Estimated by a model fitted to DFT

F-43m ScPdSb(110) on P42/ncm AuI(001) was studied in surrogate r2SCAN+rVV10, where its work of separation equals 0.69 J m⁻². P63/mmc YSF(10-10) on P4/nmm LaSF(101) was studied in surrogate r2SCAN+rVV10, where its work of separation equals 0.73 J m⁻².